Machine-learning estimates, not calculations

ML-predicted r2SCAN+rVV10 run on Fd3̄m Si(110)/Pna2₁ CdP₂(110) interface finished: work of separation = 1.81 J m⁻²
ML-predicted r2SCAN+rVV10 run on Pm3̄m HoMg(110)/R3̄m PtCoO₂(0001) interface finished: work of separation = 5.78 J m⁻²
ML-predicted r2SCAN+rVV10 run on C2/m TaSb2(10-1) on P42/mnm MoO2(100) finished: work of separation = 0.47 J m⁻²
ML-predicted r2SCAN+rVV10 run on Fd3̄m LaMg₂(110)/Fm3̄m Al(111) interface finished: work of separation = 2.01 J m⁻²
ML-predicted r2SCAN+rVV10 run on Fm3̄m VN(100)/C2/m Al₂O₃(100) interface (remark: this method failed a lab check: work of separation) finished: work of separation = 2.03 J m⁻²
ML-predicted r2SCAN+rVV10 run on P4/mmm TiAlN₂(001) [rock salt (100)]/I4̄2d AgInTe₂(001) interface (remark: this method failed a lab check: work of separation) finished: work of separation = 1.27 J m⁻²
ML-predicted r2SCAN+rVV10 run on Cmcm Pd₃Te₂(010)/Fd3̄m YIr₂(110) interface finished: work of separation = 3.1 J m⁻²
ML-predicted r2SCAN+rVV10 run on Fm3̄m Cu(100)/C2/m NbTe₂(101̄) interface finished: work of separation = 1.18 J m⁻²
ML-predicted r2SCAN+rVV10 run on Imma BaPbO₃(110)/I4̄2d CuAlTe₂(103) interface finished: work of separation = 1.41 J m⁻²
ML-predicted r2SCAN+rVV10 run on P6₃/mmc Os(0001)/P6₃/mmc RhTe(101̄1) interface finished: work of separation = 3.01 J m⁻²
ML-predicted r2SCAN+rVV10 run on Pnma BaI₂(100)/I4₁/a CaZnF₄(001) interface finished: work of separation = 0.41 J m⁻²
ML-predicted r2SCAN+rVV10 run on I4/mcm V₅Si₃(100)/I4/mmm In(001) interface finished: work of separation = 2.94 J m⁻²
ML-predicted r2SCAN+rVV10 run on F4̄3m BeTe(100)/Fm3̄m CaS(100) interface finished: work of separation = 0.94 J m⁻²
ML-predicted r2SCAN+rVV10 run on Fd3̄m LaRu₂(111)/Im3̄m Cr(100) interface finished: work of separation = 2.69 J m⁻²
ML-predicted r2SCAN+rVV10 run on P6₂22 NbSi₂(0001)/P6₃/mmc Cr₂AlC(0001) interface finished: work of separation = 5.47 J m⁻²
ML-predicted r2SCAN+rVV10 run on P6/mmm ZrB₂(0001)/P4/nmm CaHCl(001) interface (remark: this method failed a lab check: work of separation) finished: work of separation = 0.52 J m⁻²